Crystal, Symmetry, Case, Method, Result
Ti₄Ni₁₅Cu, No. 123, (110) surface plane, ML-RPBE, E_ads(H) from RPBE -0.70 eV
Sc₂Be₂Cu₂C₃, No. 164, (0001) surface plane, ML-RPBE, E_ads(H) from RPBE -0.02 eV
NaAg8Al4, I4/mmm, (001) surface, an ML model of the study of adsorption in HSE06 (starting from r2SCAN's structures), HSE06 ΔE_ads(N) 0.22 eV
TiW3Si2, P4mm, (102) surface, ML-RPBE, E_ads(O) from RPBE -1.85 eV
LuGe, No. 63, (001) surface plane, an ML model of the study of adsorption in HSE06+D4 (starting from r2SCAN's structures), E_ads(O) from HSE06+D4 -1.66 eV
HfTaCAs, No. 164, (101̄2) surface plane, ML-RPBE, DFT-RPBE OH adsorption energy -1.89 eV
TaTcP, No. 62, (001) surface plane, an ML model of the study of adsorption in HSE06 (starting from r2SCAN's structures), HSE06 ΔE_ads(H) -0.97 eV
Cr₃Ni₅Pt₁₉, No. 139, (211) surface plane, ML-r²SCAN, ΔE_F* (r2SCAN) -0.91 eV